Estimates from a network trained on simulations for real and hypothetical materials:

[ML-DFT-r2SCAN] MgZrSeS6(100) slab (space group No. 102): ionization potential (IP) = 6.09 eV
[ML-r2SCAN with HSE06's shift] amorphous Ba50Al50 oxynitride with 17% N (remark: a learned potential made the glass; this method failed a lab check): estimated Eg (Tauc) = 3.63 eV